Estimated by a model fitted to DFT

## hexagonal La2O3 (P-3m1), Hf on the La site adjacent to Ga on the O site
surrogate hybrid DFT (HSE06) results
complex binding energy (Ga(O)⁻ + Hf(La)⁺ → (Ga(O)–Hf(La))⁰, positive means attraction): 1.14 eV

## theta-Al2O3, Mn interstitial defect adjacent to Ge on the Al site
ML-hybrid DFT (HSE06) results
remark: shallow levels aren't counted
ε(-/0) − E_v: 5.28 eV

## cubic In2O3, Li on the In site adjacent to Hf on the In site
ML-predicted hybrid DFT (HSE06) results
complex binding energy (Hf(In)⁺ + Li(In)⁰ → (Hf(In)–Li(In))⁺, positive means attraction): 0.27 eV

## α-SnO (P4/nmm), Cl on O's site next to In on Sn's site
ML-hybrid DFT (HSE06) results
complex binding energy (Cl(O)⁺ + In(Sn)⁻ → (Cl(O)–In(Sn))⁰, positive means attraction): 0.36 eV

## α-quartz SiO2 (P3221), F on O's site next to Y on Si's site
ML-predicted hybrid DFT (HSE06) results
complex binding energy (neutral defects, positive means attraction): 6.33 eV

## monoclinic HfO2 (P21/c), Re on Hf's site next to interstitial F
ML-predicted hybrid DFT (HSE06) results
remark: shallow levels aren't counted
ε(0/+) − E_v: 2.88 eV

## AlN, Hf on the Al site adjacent to Ga on the N site
ML-hybrid DFT (HSE06) results
complex binding energy (Ga(N)⁴⁺ + Hf(Al)⁺ → (Ga(N)–Hf(Al))⁵⁺, positive means attraction): -1.46 eV

## CdTe (F-43m), Sb migration by the vacancy mechanism, zinc-blende, on Cd's site, paired with a vacancy of Cd, charge -1
ML-predicted hybrid DFT (HSE06) results
migration barrier: 1.41 eV